Estimated by a model fitted to DFT

monoclinic HfO2 (P2_1/c, #14), Te on the O site complexed with the O self-interstitial by ML-estimated HSE06 (remark: shallow levels aren't counted) -> (4+/2+) charge transition level above the VBM 1.47 eV